| compound | symmetry | theory | shear modulus [GPa] |
|---|---|---|---|
| triclinic CuInYO₃I | P1̄, No. 2 | ML-r2SCAN+rVV10 | 25 |
| orthorhombic LaAuAl | Pnma, No. 62 | ML-DFT-r2SCAN | 29 |
| orthorhombic CaPt₄Ga | Cmcm, No. 63 | ML-DFT-r2SCAN | 53 |
| hexagonal Nb₈In₃P₆ | P6̄m2, No. 187 | ML-r2SCAN+rVV10 | 62 |
| rhombohedral K₂Sr₅Mg₃H₁₈ | R3̄m, No. 166 | ML-DFT-r2SCAN | 26 |
| Mn8InNi10Sn3 | Cmcm | ML-DFT-r2SCAN | 58 |
| K3Na6MnFe2F15 | P21/m | ML-r2SCAN+U | 24 |
| hexagonal Ti₆Nb₄V₁₅B₅₀ | P6/mmm, No. 191 | ML-DFT-r2SCAN | 248 |
| ZrGaAl6 | Cmmm | ML-DFT-r2SCAN | 54 |
| orthorhombic BaPd₅Si₂ | Immm, No. 71 | ML-DFT-r2SCAN | 42 |
| orthorhombic Ir₅OsO₁₄ | Pca2₁, No. 29 | ML-DFT-r2SCAN | 114 |
| orthorhombic Sb₄Te₃Pd₈Se | Pbcn, No. 60 | ML-DFT-r2SCAN | 24 |
| ZrPd2Ga7 | I4/mmm | ML-DFT-r2SCAN | 44 |
| orthorhombic Ru(SO₄)₂ | Pnma, No. 62 | ML-r2SCAN+rVV10 | 28 |
| Ba2Th19Cu2Te40 | C2/m | ML-DFT-r2SCAN | 13 |
| La2MoMnSi2N | Cm | ML-DFT-r2SCAN | 54 |
| ZnMn4Se8 | F-43m | ML-DFT-r2SCAN | 21 |
| monoclinic U₂Fe₃Ag₉Mo₂O₂₁ | P2, No. 3 | ML-DFT-r2SCAN | 22 |
| Ba3Ir2O9 | R-3m | ML-DFT-r2SCAN | 38 |
| tetragonal Dy₃Ni₃Ag₂Sn₄Pt₂ | P4/nmm, No. 129 | ML-DFT-r2SCAN | 35 |
| monoclinic C₄H₁₆Ru₂S₂O₁₄P₂ | P2₁/c, No. 14 | ML-r2SCAN+U+rVV10 | 16 |
| triclinic LiLu₃Si₂O₉ | P1̄, No. 2 | ML-DFT-r2SCAN | 60 |
| monoclinic Ta₃TlS₄Br₇Cl | C2/c, No. 15 | ML-r2SCAN+rVV10 | 9 |
| trigonal LiLa₃Pb₄Sb₂Te₂O₂₄ | P3̄, No. 147 | ML-DFT-r2SCAN | 50 |